Estimated by a model fitted to DFT

With ML-predicted HSE06, we obtain for N on Ge's site next to O on Ge's site in diamond-cubic Ge (space group Fd-3m) an E_bind (energy cost of separating the pair) for (N_Ge–O_Ge)^{•} formed from N_Ge^{×} + O_Ge^{•} of 2.5 eV.